Estimated by a model fitted to DFT

diamond cubic Si (Fd-3m), P on Si's site next to interstitial Li by ML-HSE06 hybrid DFT => E_bind (positive means attraction) for neutral pair from neutral constituents -0.01 eV
wurtzite gallium(III) nitride (P63mc), Al_Ga–Hf_Ga by ML-HSE06 hybrid DFT => E_bind (positive means attraction) for neutral pair from neutral constituents 0.02 eV
ZnTe (F-43m), vanadium migration by the interstitial mechanism, zinc-blende, charge +1 by ML-HSE06 hybrid DFT => migration barrier 0.99 eV
c-indium sesquioxide, F_O–Y_In by ML-estimated HSE06 hybrid DFT => E_bind (positive means attraction) for Fermi level at the host's own trapped hole's level 0.1 eV
zinc-blende InP (F-43m), Cd on In's site next to F on P's site by surrogate HSE06 hybrid DFT => E_bind (positive means attraction) for E_F = E_v + E_g/2 1.12 eV
germanium-I, Sb_Ge–Cr_i by estimated HSE06 hybrid DFT => E_bind (positive means attraction) for (Sb_Ge-Cr_i)^{+} formed from Sb_Ge^{+} + Cr_i^{0} 0.15 eV
β-silicon nitride (P63/m), Be_Si–Mg_Si by ML-predicted HSE06 hybrid DFT => E_bind (positive means attraction) for (Be_Si-Mg_Si)^{+} formed from Be_Si^{0} + Mg_Si^{0} + h⁺ 1.51 eV
α-Al2O3 (R-3c), Sn on Al's site next to W on Al's site by surrogate HSE06 hybrid DFT (remark: shallow levels aren't counted) => transition level ε(+/2+) measured from the VBM 4.75 eV
zircon-type hafnium orthosilicate, Zn_Si–N_i by estimated HSE06 hybrid DFT => E_bind (positive means attraction) for (Zn_Si-N_i)^{2+} formed from Zn_Si^{0} + N_i^{2+} 2.23 eV
monoclinic hafnium dioxide, La_Hf–Mo_Hf by ML-HSE06 hybrid DFT => E_bind (positive means attraction) for (La_Hf-Mo_Hf)^{2+} formed from La_Hf^{0} + Mo_Hf^{2+} 0.29 eV
zinc blende gallium antimonide (F-43m), Ga_Sb–Mg_Ga by surrogate HSE06 hybrid DFT => E_bind (positive means attraction) for (Ga_Sb-Mg_Ga)^{3-} formed from Ga_Sb^{2-} + Mg_Ga^{-} -0.57 eV
cubic yttrium(III) oxide, Se_O–Cl_i by ML-predicted HSE06 hybrid DFT => E_bind (positive means attraction) for (Se_O-Cl_i)^{+} formed from Se_O^{0} + Cl_i^{+} 0.8 eV
cubic carbon (Fd-3m), Te_C–W_C by estimated HSE06 hybrid DFT (remark: shallow levels aren't counted) => transition level ε(2+/4+) measured from the VBM 0.52 eV
alpha-stannous oxide, Cd_Sn–Mg_Sn by ML-predicted HSE06 hybrid DFT (remark: shallow levels aren't counted) => transition level ε(2-/0) measured from the VBM 0.42 eV
4H-silicon carbide (P63mc), interstitial nitrogen diffusion, q=+3 by ML-estimated r2SCAN meta-GGA => migration barrier 1.66 eV
wurtzite aluminum nitride (P63mc), Zr_Al–Ni_i by surrogate HSE06 hybrid DFT => E_bind (positive means attraction) for (Zr_Al-Ni_i)^{2+} formed from Zr_Al^{+} + Ni_i^{+} -0.43 eV
cassiterite (stannic oxide), Si_Sn–Ni_i by surrogate HSE06 hybrid DFT => E_bind (positive means attraction) for n-type limit, E_F = E_c 0.7 eV
monoclinic ZrO2 (P21/c), W on Zr's site next to interstitial H by surrogate HSE06 hybrid DFT (remark: shallow levels aren't counted) => transition level ε(3-/2-) measured from the VBM 5.14 eV
alpha-quartz SiO2 (P3221), I on O's site next to N on O's site by estimated HSE06 hybrid DFT => E_bind (positive means attraction) for (I_O-N_O)^{2+} formed from I_O^{+} + N_O^{+} 0.76 eV
2H-tungsten disulphide, Zn_W–C_i by ML-predicted HSE06 hybrid DFT => E_bind (positive means attraction) for E_F = E_v + E_g/2 2.94 eV
c-boron nitride, Mo_B–Re_B by ML-predicted HSE06 hybrid DFT => E_bind (positive means attraction) for (Mo_B-Re_B)^{2+} formed from Mo_B^{+} + Re_B^{+} 0.28 eV
wurtzite beryllia, Ca_Be–P_O by surrogate HSE06 hybrid DFT (remark: shallow levels aren't counted) => transition level ε(+/2+) measured from the VBM 1.91 eV
monoclinic IGZO (P2/m), Al_Zn–Be_i, chemically ordered alloy by ML-predicted HSE06 hybrid DFT => E_bind (positive means attraction) for n-type limit, E_F = E_c -0.86 eV
beta-Ga2O3 (C2/m), P on O's site next to interstitial H by ML-estimated HSE06 hybrid DFT (remark: shallow levels aren't counted) => transition level ε(0/2+) measured from the VBM 2.06 eV
ceria (cerium(IV) oxide), Al_Ce–Fe_i by surrogate HSE06 hybrid DFT => E_bind (positive means attraction) for (Al_Ce-Fe_i)^{3+} formed from Al_Ce^{0} + Fe_i^{3+} 1.77 eV
2H-MoS2 (P63/mmc), Al on Mo's site next to interstitial vanadium (V, which isn't a vacancy) by ML-predicted HSE06 hybrid DFT => E_bind (positive means attraction) for (Al_Mo-vanadium_i)^{0} formed from Al_Mo^{2-} + vanadium_i^{2+} 2.28 eV
zinc-blende CdTe (F-43m), F on Te's site next to Si on Cd's site by ML-predicted HSE06 hybrid DFT => E_bind (positive means attraction) for n-type limit, E_F = E_c 1.12 eV
zinc blende ZnSe (F-43m), interstitial tungsten diffusion, q=+2 by surrogate HSE06 hybrid DFT => migration barrier 1.16 eV
zircon-type ZrSiO4, Cu_Zr–F_O by ML-HSE06 hybrid DFT => E_bind (positive means attraction) for (Cu_Zr-F_O)^{2-} formed from Cu_Zr^{3-} + F_O^{+} 1.79 eV
TiO2 (I41/amd), H migration by the interstitial mechanism, anatase, charge -1 by estimated r2SCAN meta-GGA => migration barrier 0.71 eV
B4 zinc(II) oxide, Zr_Zn–Zn_i by ML-predicted HSE06 hybrid DFT => E_bind (positive means attraction) for neutral pair from neutral constituents -0.63 eV
zinc blende ZnS (F-43m), interstitial arsenic diffusion, q=-1 by ML-predicted r2SCAN meta-GGA => migration barrier 0.89 eV